A fitted model's guesses:

Rh20Al3B6 (Fm-3m) by ML-GGA-PBEsol → resistivity ρ at 300 K 43 uOhm cm
CaEr2Zn6Rh9 (P6_3) by ML-GGA-PBEsol → resistivity ρ at 300 K 30 uOhm cm
NbPd3 (Pm-3m) by ML-r2SCAN meta-GGA → resistivity ρ at 300 K 30 uOhm cm
HfFe4Si (P6_3mc) by ML-r2SCAN meta-GGA → resistivity ρ at 300 K 57 uOhm cm
Ni3SnGe2 (P6/mmm) by ML-PBEsol + SOC → resistivity ρ at 300 K 11 uOhm cm
Nb3W (Pm-3n) by ML-PBEsol + SOC → resistivity ρ at 300 K 41 uOhm cm
TiSiP (P4/nmm) by ML-r2SCAN meta-GGA → resistivity ρ at 300 K 18 uOhm cm
Ca16Y6Ir9Pd3 (Cmmm) by ML-GGA-PBEsol → resistivity ρ at 300 K 39 uOhm cm
TaNb6In (R-3m) by ML-PBEsol + SOC → resistivity ρ at 300 K 51 uOhm cm
Sr6CaMg5 (Cmmm) by ML-r2SCAN meta-GGA → resistivity ρ at 300 K 29 uOhm cm
Ca2V3Zn3GaGe5 (P-4m2) by ML-r2SCAN meta-GGA → resistivity ρ at 300 K 74 uOhm cm
Sc9Nb7Ge18 (Fdd2) by ML-PBEsol + SOC → resistivity ρ at 300 K 113 uOhm cm
La3Tb2Sc3Ag (P4/nmm) by ML-r2SCAN meta-GGA → resistivity ρ at 300 K 119 uOhm cm
Zr2V9Tc (Pmm2) by ML-r2SCAN meta-GGA → resistivity ρ at 300 K 141 uOhm cm
La4AuGaN (Cmcm) by ML-PBEsol + SOC → resistivity ρ at 300 K 174 uOhm cm
CaCoBH (P2/m) by ML-r2SCAN meta-GGA → resistivity ρ at 300 K 27 uOhm cm
Ag5AuTe4 (C2/m) by ML-PBEsol + SOC → resistivity ρ at 300 K 75 uOhm cm
FZnSn (P63/mmc) by ML-PBEsol + SOC → resistivity ρ at 300 K 30 uOhm cm
LaMg3Cu4Pt12 (Immm) by ML-r2SCAN meta-GGA → resistivity ρ at 300 K 22 uOhm cm
La8As4P3S (R-3m) by ML-r2SCAN meta-GGA → resistivity ρ at 300 K 26 uOhm cm
Ta6Co6Si (Cm) by ML-r2SCAN meta-GGA → resistivity ρ at 300 K 124 uOhm cm
Nb3Fe20B6 (Fm-3m) by ML-r2SCAN meta-GGA → resistivity ρ at 300 K 61 uOhm cm
Ti2AlGe3 (P4/mmm) by ML-GGA-PBEsol → resistivity ρ at 300 K 23 uOhm cm
Y4AsSi3 (Cmmm) by ML-r2SCAN meta-GGA → resistivity ρ at 300 K 31 uOhm cm